Surrogate-model predictions

diamond-cubic Ge [Fd-3m], N_Ge substitutional defect immediately neighbouring interstitial Cr by ML-estimated HSE06 -> binding energy, neutral complex from neutral partners 2.01 eV
rutile GeO2, nearest-neighbour configuration of Y at a site normally held by Ge and one As atom in place of a host Ge atom by ML-HSE06 -> binding energy of the complex formed via As_Ge(+1) + Y_Ge(-1) → As_Ge–Y_Ge(0) 0.64 eV
diamond cubic Si, extra, interstitial N atom beside Sr in place of one Si atom by ML-HSE06 -> binding energy for E_F pinned at the conduction band's bottom 1.13 eV
periclase (MgO), nearest-neighbor pair of Na replacing a Mg atom and an I_O substitution by ML-estimated HSE06 -> binding energy (positive if they attract) (I_O(+3) + Na_Mg(0) → I_O–Na_Mg(+3)) 1.73 eV
HfO2 [Pca21], complex of magnesium in place of one hafnium atom and a F_i interstitial by ML-estimated HSE06 -> complex binding energy with E_F at mid-gap 0.05 eV
crystalline InGaZnO4, with Ga and Zn ordered in rows, N on O's site next to Si on Zn's site by ML-predicted HSE06 -> defect-pair binding energy for N_O(0) + Si_Zn(+2) → N_O–Si_Zn(+2) -0.03 eV
θ-Al2O3, La_Al substitution next to Ti at an Al site by ML-estimated HSE06 -> binding energy for La_Al(0) + Ti_Al(-1) → La_Al–Ti_Al(-1) 0.29 eV
wurtzite ZnO [P63mc], complex of a Se atom occupying an O site and a Sn_Zn substitution by ML-predicted HSE06 -> reaction energy gain for Se_O(0) + Sn_Zn(+1) + e⁻ → Se_O–Sn_Zn(0) -0.01 eV
wurtzite AlN [P63mc], C on N's site next to interstitial Al by estimated HSE06 -> binding energy (positive if they attract) (Fermi level at the valence band's top) -0.35 eV
3C-GaP, complex of Ge on the Ga site and a vacant P site by ML-HSE06 -> binding energy (positive if they attract) (Ge_Ga(+1) + v_P(-3) → Ge_Ga–v_P(-2)) 1.67 eV
bulk 2H-MoS2, Nb substituting for Mo with a single Re atom replacing Mo as its nearest neighbour by surrogate HSE06 -> binding energy for Nb_Mo(-1) + Re_Mo(0) → Nb_Mo–Re_Mo(-1) -0.07 eV
ceria (CeO2) [Fm-3m], 1NN complex of substitutional Al on the Ce site with substitutional Te on the O site by estimated HSE06 -> binding energy for Al_Ce(-1) + Te_O(0) → Al_Ce–Te_O(-1) 1.67 eV
zircon, ZrSiO4, first-neighbour pair formed by interstitial Co and the Co interstitial by surrogate HSE06 -> equilibrium binding energy at the valence band's top -2.28 eV
fluorite CaF2, Ni interstitial in the first coordination shell of one Ti atom in place of a host Ca atom by ML-predicted HSE06 -> binding energy for Ti_Ca(+1) + Ni_i(+1) → Ti_Ca–Ni_i(+2) 0.19 eV
β-SiC, complex of substitutional Al on the Si sublattice and N replacing a C atom by ML-predicted HSE06 -> complex binding energy, Al_Si(-1) + N_C(+1) → Al_Si–N_C(0) 0.95 eV
baddeleyite (ZrO2), substitutional Ge on the Zr site with Si on the O sublattice as its nearest neighbour by ML-predicted HSE06 -> binding energy (positive if they attract) (Ge_Zr(0) + Si_O(+2) → Ge_Zr–Si_O(+2)) 3.04 eV
sinoite (Si2N2O), complex of Al replacing a Si atom and substitutional Nb on the Si sublattice by ML-estimated HSE06 -> association energy for Al_Si(-1) + Nb_Si(0) → Al_Si–Nb_Si(-1) 0.08 eV
zinc-blende AlAs [F-43m], Be at an Al site next to a N atom at an interstitial site by estimated HSE06 -> binding energy (positive if they attract) (Fermi level at mid-gap) 0.23 eV
HfZrO4 [Pc], 1NN complex of the Be_Zr substitutional defect with the Li interstitial, an ordered alloy by ML-HSE06 -> complex binding energy, Be_Zr(0) + Li_i(+1) → Be_Zr–Li_i(+1) 1.21 eV
rutile SnO2 [P42/mnm], single Be interstitial and Sr on the Sn sublattice on neighbouring sites by estimated HSE06 -> equilibrium binding energy at the valence band's top 0.3 eV
zinc-blende GaAs, Y on Ga's site next to a vacancy of Ga by ML-estimated HSE06 -> binding energy (positive if they attract) (Fermi level at mid-gap) 0.34 eV
C-type Sc2O3, F on O's site next to interstitial Cr by ML-estimated HSE06 -> neutral complex dissociation energy 0.69 eV
zinc-blende SiGe, Sn in place of one Ge atom paired with a missing Si atom, an ordered alloy by ML-estimated HSE06 -> binding energy for all-neutral constituents 0.78 eV
litharge-type SnO, Na_Sn-Mn_i pair by ML-predicted HSE06 -> binding energy of the complex formed via Na_Sn(-1) + Mn_i(+3) → Na_Sn–Mn_i(+2) 1.23 eV